Learned estimates of DFT results for possibly hypothetical materials

We ran ML-r²SCAN with HSE06 band edges on an O vacancy (VO) in rhombohedral Ba2AgO2Br [R-3m] (remark: further charges may be stable) and found that its (0/−1) charge transition level above the VBM is 3.78 eV.

We ran ML-DFT-r2SCAN on monoclinic SrMo2O4(AsO4)2 [P2_1/c] and found that its electronic contribution to the dielectric constant is 3.60.

When orthorhombic GaClFeRu [Pmmm] is calculated with ML-DFT-r2SCAN, the bulk modulus B_0 is 57 GPa.

We ran ML-DFT-HSE06 on Mn on U's site in Ba3U2MnSi2SeS12 [P-1] (remark: further charges may be stable) and found that its (+1/0) charge transition level above the VBM is 0.10 eV.

We ran ML-r²SCAN+rVV10 on a SrBi2Ta2O9(100)/rhombohedral Al2O3(01-12) junction (remark: this method failed a lab check) and found that its work of separation is 1.89 J m-2.

When the TiCr2/AlGaN2(10-10) interface is calculated with ML-r²SCAN with HSE06 band edges (remark: this method failed a lab check), the E_c − E_F at the interface is 1.49 eV.

When monoclinic Ca2Pd3O8 [C2/m] is calculated with ML-r²SCAN+rVV10, the modulus of elasticity in shear is 47.0 GPa.

We ran ML-r²SCAN+rVV10 with HSE06 band edges on monolayer PbI2 on Pb(100) (remark: this method failed a lab check) and found that its E_c − E_F at the interface is -0.24 eV.

When TiZrSe4 [P2/c] is calculated with ML-DFT-HSE06, the predicted VBM–CBM gap is 0.61 eV.

We ran ML-DFT-r2SCAN on monoclinic B2SeS2 [C2/c] and found that its electronic contribution to the dielectric constant from r2SCAN is 5.74.

When a neutral Ag vacancy in SrAg5 [P6/mmm] (Ag-rich) is calculated with ML-DFT-PBEsol, the formation energy E_f is 0.74 eV.

When magnesium in silver at 900 K is calculated with ML-DFT-r2SCAN, the GB segregation free energy is -0.13 eV.